Surrogate-model predictions

1. Pbcn Rh₂S₃(001) on top of R32 Ga₇Te₁₀(01-12): surrogate r2SCAN+rVV10 work of separation W_sep 0.85 J/m2
2. interface between Cu(111) and LaPO₄(010) (monazite type): surrogate r2SCAN+rVV10 (remark: this method failed a lab check: a work of adhesion's change between two substrates) work of separation W_sep 0.58 J/m2
3. Pnnm CuSe₂(010) on top of Fm-3m NbN(100): surrogate r2SCAN+rVV10 work of separation W_sep 1.38 J/m2
4. Fm-3m ZrB12(110) on Cmcm BaPd(010): surrogate r2SCAN+rVV10 work of separation W_sep 2.23 J/m2
5. Fm-3m Ca(100) on top of I4₁/amd Mo₂N(001): surrogate r2SCAN+rVV10 work of separation W_sep 1.86 J/m2
6. I4/mmm NbPd3(101) on P63/mmc Os(10-10): surrogate r2SCAN+rVV10 work of separation W_sep 6.12 J/m2
7. Pnma Cr₃C₂(001) on top of R-3m TlErS₂(0001): surrogate r2SCAN+rVV10 (remark: this method failed a lab check: work of separation) work of separation W_sep 0.93 J/m2
8. P63/mmc SrAgP(0001) on Fm-3m PbS(111): surrogate r2SCAN+rVV10 work of separation W_sep 2.06 J/m2
9. Fd-3m YNi₂(110) on top of Fd-3m MgCu₂(100): surrogate r2SCAN+rVV10 work of separation W_sep 2.92 J/m2
10. F-43m AlAs(110) on Ibam SiS2(110): surrogate r2SCAN+rVV10 work of separation W_sep 0.22 J/m2
11. Pb(111) on MoN(0001) (δ-MoN structure): surrogate r2SCAN+rVV10 (remark: this method has passed no lab check, and failed one on pairs that react) work of separation W_sep 1.38 J/m2
12. Fm-3m Cu(100) on top of P4/mmm CoPt(101): surrogate r2SCAN+rVV10 work of separation W_sep 3.46 J/m2